Sr11Al9In3Cu4Ir (R-3) by ML-r²SCAN => lowest plasmon 10.9 eV
GaRuAl (I4mm) by ML-r²SCAN => lowest plasmon 18.9 eV
Zn₁₂Ir₇ (Pbam) by ML-r²SCAN => lowest plasmon 17.0 eV
Pt₁₀Zn₁₅Mg₆Y₄ (P3̄) by ML-r²SCAN => lowest plasmon 12.8 eV
ReZn₃Nb₃ (Fd3̄m) by ML-r²SCAN => lowest plasmon 18.3 eV
Zn₂ScY (P4/mmm) by ML-r²SCAN => lowest plasmon 13.1 eV
NiSr₄Zr (P4/mmm) by ML-r²SCAN => lowest plasmon 8.0 eV
PdCo₁₀Al₁₄Zr₂ (I4̄m2) by ML-r²SCAN => lowest plasmon 18.3 eV